Surrogate-model predictions for real and hypothetical materials (not first-principles results).

[ML-r2SCAN] crystalline W3TiN4 on amorphous HfSiO4 with 4.5 O/nm² between them (remark: a learned potential made the glass; this method failed a lab check): WF_eff = 5.03 eV
[ML-r2SCAN] crystalline Nb3MoC4 on amorphous Al2O3 (remark: a learned potential made the glass; this method failed a lab check): WF_eff = 4.10 eV
[ML-r2SCAN] crystalline HfZnN2 on amorphous HfO2 (remark: a learned potential made the glass; this method failed a lab check): WF_eff = 4.00 eV
[ML-r2SCAN] LaPt on amorphous HfO2 (remark: a learned potential made the glass; this method failed a lab check): WF_eff = 3.39 eV
[ML-r2SCAN] ZrO2 covered by Sr3Ca (remark: a learned potential made the glass; this method failed a lab check): WF_eff = 3.52 eV
[ML-r2SCAN] crystalline NbYN2 on amorphous Al2O3 with 2 O/nm² between them (remark: a learned potential made the glass; this method failed a lab check): WF_eff = 4.08 eV
[ML-r2SCAN] ZrO2 covered by Tc3Al (remark: a learned potential made the glass; this method failed a lab check): WF_eff = 4.10 eV
[ML-r2SCAN] HfO2 covered by crystalline AgSi (remark: a learned potential made the glass; this method failed a lab check): WF_eff = 3.92 eV
[ML-r2SCAN] Al2O3 covered by crystalline MoTiN2, interfacial oxygen 7 nm⁻² (remark: a learned potential made the glass; this method failed a lab check): WF_eff = 6.16 eV
[ML-r2SCAN] SiO2 covered by Ag3Si (remark: a learned potential made the glass; this method failed a lab check): WF_eff = 4.05 eV
[ML-r2SCAN] IrSn on amorphous HfSiO4 (remark: a learned potential made the glass; this method failed a lab check): WF_eff = 4.56 eV
[ML-r2SCAN] HfSiO4 covered by Cu3Ta (remark: a learned potential made the glass; this method failed a lab check): WF_eff = 4.16 eV
[ML-r2SCAN] Al2O3 covered by W3Rh (remark: a learned potential made the glass; this method failed a lab check): WF_eff = 4.26 eV
[ML-r2SCAN] ZrO2 covered by BeRu (remark: a learned potential made the glass; this method failed a lab check): WF_eff = 4.17 eV
[ML-r2SCAN] Pb3Sn on amorphous Al2O3 (remark: a learned potential made the glass; this method failed a lab check): WF_eff = 4.14 eV
[ML-r2SCAN] Al2O3 covered by Tc3Rh (remark: a learned potential made the glass; this method failed a lab check): WF_eff = 4.39 eV
[ML-r2SCAN] ZrO2 covered by AlTa (remark: a learned potential made the glass; this method failed a lab check): WF_eff = 3.73 eV
[ML-r2SCAN] ZrO2 covered by Tc3Sn (remark: a learned potential made the glass; this method failed a lab check): WF_eff = 4.27 eV
[ML-r2SCAN] HfSiO4 covered by crystalline Re3Ni, interfacial oxygen 2 nm⁻² (remark: a learned potential made the glass; this method failed a lab check): WF_eff = 4.83 eV
[ML-r2SCAN] HfO2 covered by MoPb (remark: a learned potential made the glass; this method failed a lab check): WF_eff = 4.16 eV
[ML-r2SCAN] ZrO2 covered by Au3Al, interfacial oxygen 2 nm⁻² (remark: a learned potential made the glass; this method failed a lab check): WF_eff = 4.50 eV
[ML-r2SCAN] Hf3Ti on amorphous SiO2 (remark: a learned potential made the glass; this method failed a lab check): WF_eff = 3.70 eV
[ML-r2SCAN] FePd on amorphous Al2O3 with 7 O/nm² between them (remark: a learned potential made the glass; this method failed a lab check): WF_eff = 5.99 eV
[ML-r2SCAN] crystalline HfTa on amorphous ZrO2 with 7 O/nm² between them (remark: a learned potential made the glass; this method failed a lab check): WF_eff = 3.57 eV
[ML-r2SCAN] MgTa on amorphous Al2O3 (remark: a learned potential made the glass; this method failed a lab check): WF_eff = 3.40 eV
[ML-r2SCAN] SiO2 covered by BaGa (remark: a learned potential made the glass; this method failed a lab check): WF_eff = 2.79 eV
[ML-r2SCAN] ZrO2 covered by Cu3Co, interfacial oxygen 4.5 nm⁻² (remark: a learned potential made the glass; this method failed a lab check): WF_eff = 5.01 eV
[ML-r2SCAN] HfO2 covered by crystalline Ag3Cu (remark: a learned potential made the glass; this method failed a lab check): WF_eff = 4.27 eV
[ML-r2SCAN] HfSiO4 covered by NbLa (remark: a learned potential made the glass; this method failed a lab check): WF_eff = 3.70 eV
[ML-r2SCAN] HfSiO4 covered by Pt3Sb (remark: a learned potential made the glass; this method failed a lab check): WF_eff = 5.11 eV
[ML-r2SCAN] ZrO2 covered by crystalline Mo3AlC4, interfacial oxygen 4.5 nm⁻² (remark: a learned potential made the glass; this method failed a lab check): WF_eff = 4.02 eV
[ML-r2SCAN] HfO2 covered by crystalline Cr3Al (remark: a learned potential made the glass; this method failed a lab check): WF_eff = 3.92 eV